Calculated results with some random noise added

* C-type Y2O3, Ca–F complex (CaY–FO): approximate HSE06 hybrid DFT binding energy (positive if they attract) (Ca_Y(-1) + F_O(+1) → Ca_Y–F_O(0)) 0.33 eV
* zinc-blende InP (#216), vacancy-assisted diffusion of substitutional Y on In sites, q=-3: approximate r2SCAN meta-GGA migration barrier (in all three dimensions) 2.02 eV
* corundum Al2O3 (#167), P interstitial migration, q=+5: approximate HSE06 hybrid DFT (remark: r2SCAN's barrier changed by +0.91 eV from the smaller supercell to the larger, so it may not be converged in the cell's size) migration barrier (in all three dimensions) 3.46 eV
* monoclinic HfO2 (#14), Zr interstitial migration, q=+2: approximate r2SCAN meta-GGA migration barrier (along [1 0 1]) 2.12 eV